Machine-learning estimates, not calculations

According to ML-predicted HSE06, Bi at a site normally held by C adjacent to a single O interstitial in 3C-SiC (remark: shallow levels aren't counted) has a E(+2/+1) − E_VBM of 0.26 eV.

At the ML-predicted HSE06 level, a nearest-neighbor pair of an extra, interstitial Na atom and a Fe interstitial in diamond cubic Si (Fd-3m) (remark: shallow levels aren't counted) shows a transition level above valence band (+2/+1) of 0.33 eV.

At the ML-predicted r2SCAN level, Sn on the Cd site paired with a Cd vacancy [0] in CdTe (zinc-blende) shows a migration energy of 1.77 eV.

At the ML-estimated HSE06 level, C at a Ga site next to a Mo_Ga substitution in β-Ga2O3 shows a binding energy of the neutral pair of 0.35 eV.

At the ML-predicted HSE06 level, Cl on S's site next to Sb on Mo's site in bulk 2H-MoS2 shows a neutral binding energy of 1.58 eV.

According to surrogate HSE06, Ga at an Al site next to a Li_i interstitial in zinc-blende AlAs (F-43m) has a binding energy at E_F = the conduction band's bottom of 0.05 eV.

According to ML-predicted HSE06, a B atom occupying a Ge site paired with Zn at a Si site in SiGe, ordered as zinc blende (the real alloy is random) has a neutral binding energy of 0.16 eV.

At the surrogate HSE06 level, the Ni interstitial in the first coordination shell of a single Zr atom replacing Hf in HfO2 (Pca21) (remark: shallow levels aren't counted) shows a transition level above valence band (-1/-2) of 5.36 eV.

At the ML-HSE06 level, Ti on Si's site next to interstitial N in zircon-type ZrSiO4 (remark: shallow levels aren't counted) shows a ε(+2/+1) referenced to the valence band edge of 1.75 eV.

At the ML-HSE06 level, the Cu_Zn substitutional defect with Be substituting for Zn as its nearest neighbour in wurtzite ZnO (P63mc) (remark: shallow levels aren't counted) shows a depth of the +1/0 level below the CBM of 2.33 eV.

At the ML-predicted r2SCAN level, Mg on interstitial sites carrying total charge 0 in zinc-blende GaAs shows a hopping barrier for long-range diffusion of 1.09 eV.

According to ML-predicted HSE06, a nearest-neighbor pair of substitutional zinc on the gallium sublattice and a barium atom occupying a gallium site in wurtzite GaN (remark: shallow levels aren't counted) has a 0/-1 charge-state transition energy above the VBM of 1.02 eV.

At the surrogate HSE06 level, the first-neighbour pair formed by substitutional Ca on the Zr site and a vacancy on the Zr sublattice in monoclinic ZrO2 (remark: shallow levels aren't counted) shows a -2/-4 charge-state transition energy above the VBM of 2.21 eV.

According to ML-estimated r2SCAN, Co_int^+1 in GeO2 (rutile) has a migration barrier of 0.6 eV.

According to ML-estimated HSE06, substitutional Li on the Si site immediately neighbouring the As_Si substitutional defect in alpha-quartz SiO2 (P3221) has a binding energy of the pair in charge state +1 of 1.27 eV.

According to ML-r2SCAN, Au migration by the interstitial mechanism in LaAlO3 (R-3c) (rhombohedral, charge +1) has a migration energy of 1.16 eV.